Surrogate-model predictions

Formula; Symmetry; System; Method; Association energy (> 0 is attractive) for Sc_Hf′ + Ni_i•• -> (Sc_Hf-Ni_i)• [eV]
monoclinic HfO2; P21/c; Hf-site Sc neighboring interstitial Ni; surrogate DFT-HSE06; 0.85